Machine-learning estimates, not calculations

* hexagonal Co(10$\bar{1}$0) on a GdTaO$_4$(010) substrate: ML-estimated r2SCAN+rVV10 (remark: this method failed a lab check: work of separation) work of separation 1.16 J/m2
* As(0001) on a Rb$_2$CaH$_4$(001) substrate: ML-estimated r2SCAN+rVV10 (remark: this method failed a lab check: work of separation) work of separation 0.25 J/m2
* HfRu(111) on a SrMg(111) substrate: ML-estimated r2SCAN+rVV10 work of separation 2.98 J/m2
* Tc(0001) on an YB$_6$(110) substrate: ML-estimated r2SCAN+rVV10 work of separation 3.74 J/m2
* ThRh$_3$(100) on a LaRh(010) substrate: ML-estimated r2SCAN+rVV10 work of separation 3.6 J/m2
* Fm-3m TbN(100) on R-3m RbTmO2(0001): ML-estimated r2SCAN+rVV10 work of separation 0.18 J/m2
* MnGa(001) on a CdCl$_2$(0001) substrate: ML-estimated r2SCAN+rVV10 (remark: this method failed a lab check: work of separation) work of separation 0.49 J/m2
* anatase-structured TiO$_2$(001)/Sc(0001) interface: ML-estimated r2SCAN+rVV10 (remark: this method failed a lab check: a work of adhesion's change between two substrates) work of separation 3.14 J/m2